Properties predicted by machine learning for materials that may not exist (not first-principles results):

- LaVO₄ (lanthanum vanadate) (space group P3₁21): ML-HSE06 modulus of elasticity in shear 35 GPa